Neural-network predictions for known or invented materials (not simulated directly).

ML-r2SCAN+rVV10 with HSE06 band edges predicts that a ζ-Fe2N-type W2C(010) contact on orthorhombic Cd2GeAs4(001) (remark: this method failed a lab check) has a barrier height ΦBn of 0.61 eV. ML-r2SCAN+rVV10 with HSE06 band edges gives Fm-3m Au(111) on Fm-3m CeO2(110) (remark: this method failed a lab check) a barrier height ΦBn of 1.25 eV. ML-r2SCAN+rVV10 with HSE06 band edges predicts that a hexagonal Nb2GaC(10-10) contact on cubic BAs(110) (remark: this method failed a lab check) has a barrier height ΦBn of 1.26 eV. ML-r2SCAN+rVV10 with HSE06 band edges predicts that a hexagonal Cr2AlC(10-10) contact on cubic Sc4C3(110) (remark: this method failed a lab check) has a barrier height ΦBn of 0.83 eV. ML-r2SCAN+rVV10 with HSE06 band edges gives Fm-3m LaS(100) on Pm-3m BaZrO3(110) (remark: this method failed a lab check) a barrier height ΦBn of 0.14 eV. ML-r2SCAN+rVV10 with HSE06 band edges predicts that a trigonal Ta2C(0001) contact on hexagonal CrSi2(10-10) (remark: this method failed a lab check) has a barrier height ΦBn of 1.12 eV. ML-r2SCAN+rVV10 with HSE06 band edges gives a cubic LaPb3(111) contact on rhombohedral MoS2(0001) (remark: this method failed a lab check) a barrier height ΦBn of 0.30 eV. ML-r2SCAN+rVV10 with HSE06 band edges gives an orthorhombic HfSi(210) contact on hexagonal BN(0001) (remark: this method failed a lab check) a barrier height ΦBn of 2.61 eV. ML-r2SCAN+rVV10 with HSE06 band edges predicts that a hexagonal Ti2AlC(0001) contact on TiO2(101) (I4_1/amd) (remark: this method failed a lab check) has a barrier height ΦBn of 0.07 eV. ML-r2SCAN+rVV10 with HSE06 band edges gives a cubic PtSn2(111) contact on orthorhombic CaTiO3(010) (remark: this method failed a lab check) a barrier height ΦBn of 0.38 eV. ML-r2SCAN+rVV10 with HSE06 band edges predicts that Pm-3m NiAl(110) on P63/mmc MoSe2(0001) (remark: this method failed a lab check) has a barrier height ΦBn of 0.55 eV. ML-r2SCAN+rVV10 with HSE06 band edges predicts that a cubic MgAu(110) contact on triclinic HfZrO4(101) [baddeleyite (-101)] (remark: this method failed a lab check) has a barrier height ΦBn of 1.20 eV. ML-r2SCAN+rVV10 with HSE06 band edges predicts that a cubic RuAl(100) contact on palmierite-type Ba3V2O8(01-12) (remark: this method failed a lab check) has a barrier height ΦBn of 1.35 eV. ML-r2SCAN+rVV10 with HSE06 band edges gives a hexagonal MnAs(10-10) contact on orthorhombic CaSO4(010) (remark: this method failed a lab check) a barrier height ΦBn of 4.37 eV. ML-r2SCAN+rVV10 with HSE06 band edges gives a cubic Fe(100) contact on rhombohedral MgCN2(01-12) (remark: this method failed a lab check) a barrier height ΦBn of 1.80 eV. ML-r2SCAN+rVV10 with HSE06 band edges predicts that Fm-3m CoSi2(111) on Pnma SrSnO3(101), fit 2 (remark: this method failed a lab check) has a barrier height ΦBn of 0.21 eV. ML-r2SCAN+rVV10 with HSE06 band edges predicts that R-3m PdCoO2(01-12) on Pm-3m CsPbCl3(100) (remark: this method failed a lab check) has a barrier height ΦBn of 0.89 eV. ML-r2SCAN+rVV10 with HSE06 band edges predicts that a tetragonal TiAl3(112) contact on bixbyite Ho2O3(110) (remark: this method failed a lab check; 4f levels left out) has a barrier height ΦBn of 1.51 eV. ML-r2SCAN+rVV10 with HSE06 band edges gives a hexagonal TaSi2(0001) contact on tetragonal ZnF2(100) (remark: this method failed a lab check) a barrier height ΦBn of 1.28 eV. ML-r2SCAN+rVV10 with HSE06 band edges gives a NaCl-type ThP(100) contact on β-BaO2H2(001) (remark: this method failed a lab check) a barrier height ΦBn of 1.26 eV. ML-r2SCAN+rVV10 with HSE06 band edges gives a cubic V3Sn(100) contact on rhombohedral GeTe(11-20) (remark: this method failed a lab check) a barrier height ΦBn of 0.59 eV. ML-r2SCAN+rVV10 with HSE06 band edges gives an orthorhombic BaPd(010) contact on cubic BaO(100) (remark: this method failed a lab check) a barrier height ΦBn of 0.17 eV. ML-r2SCAN+rVV10 with HSE06 band edges gives a B2 SmRh(110) contact on cubic CdSe(110) (remark: this method failed a lab check; 4f levels left out) a barrier height ΦBn of -0.36 eV. ML-r2SCAN+rVV10 with HSE06 band edges predicts that a cubic ScPt(110) contact on P-AuBr(001), fit 2 (remark: this method failed a lab check) has a barrier height ΦBn of 1.27 eV. ML-r2SCAN+rVV10 with HSE06 band edges predicts that a rutile-type RuO2(100) contact on hexagonal CdS(11-20) (remark: this method failed a lab check) has a barrier height ΦBn of 0.63 eV. ML-r2SCAN+rVV10 with HSE06 band edges gives a body-centered cubic Na(110) contact on tetragonal Sr3Ti2O7(001) (remark: this method failed a lab check) a barrier height ΦBn of 0.27 eV. ML-r2SCAN+rVV10 with HSE06 band edges gives I4/mmm WSi2(101) on P21/c Ca3WO6(010) (remark: this method failed a lab check) a barrier height ΦBn of 0.47 eV. ML-r2SCAN+rVV10 with HSE06 band edges gives a monoclinic MoO2(010) contact on cubic CaO(100) (remark: this method failed a lab check) a barrier height ΦBn of 4.51 eV. ML-r2SCAN+rVV10 with HSE06 band edges gives an orthorhombic Ru2Si(100) contact on hexagonal CaAgP(10-10) (remark: this method failed a lab check) a barrier height ΦBn of 0.03 eV. ML-r2SCAN+rVV10 with HSE06 band edges gives Fddd TiGe2(010) on P63mc CdSe(10-10) (remark: this method failed a lab check) a barrier height ΦBn of 0.06 eV. ML-r2SCAN+rVV10 with HSE06 band edges gives a TiSi2(021) (Cmcm) contact on tetragonal WO3(001) (remark: this method failed a lab check) a barrier height ΦBn of -0.85 eV. ML-r2SCAN+rVV10 with HSE06 band edges gives P-3m1 TiTe2(0001) on P-3m1 Li2CeN2(0001) (remark: this method failed a lab check) a barrier height ΦBn of 2.16 eV.